Surrogate-model predictions

4H-CSi (space group P6₃mc, No. 186), N–Au complex (Nᵢ–Au_C)
functional: ML-estimated hybrid DFT (HSE06)
binding energy (positive if they attract) (Au_C(+1) + N_i(0) → Au_C–N_i(+1)): 1.53 eV

HfO2 (space group P21/c), C migration by the vacancy mechanism, monoclinic, on O's site, paired with a vacancy of O, charge +2
functional: ML-DFT (r2SCAN)
migration barrier: 2.38 eV

α-Al2O3 (space group R-3c), Li on Al's site next to Mg on Al's site
functional: ML-hybrid DFT (HSE06)
remark: shallow levels aren't counted
transition level above valence band (-1/-2): 1.71 eV